crystal	symmetry	functional	energy separation ΔE to the next valence band [eV]
N2S3O2	C2/c	ML-r2SCAN+rVV10	0.030
C9H12ClN	No. 2	ML-r2SCAN+rVV10	0.015